Surrogate-model predictions for known or invented materials (not simulated directly):

Al0.1875Ga0.8125Sb/AlAs0.3125Sb0.6875 on In0.5Al0.5As(001)
functional: ML-HSE06 with spin–orbit coupling
remark: this method failed a lab check
valence band offset (Al0.1875Ga0.8125Sb relative to AlAs0.3125Sb0.6875): 0.6 eV

AlAs1−xSbx (x = 0.9375)–In0.0625Ga0.9375As0.3125Sb0.6875 heterointerface, coherently strained to (001)-oriented In0.0625Al0.9375Sb
functional: ML-HSE06 with spin–orbit coupling
remark: this method failed a lab check
valence band offset (AlAs0.0625Sb0.9375 relative to In0.0625Ga0.9375As0.3125Sb0.6875): -0.5 eV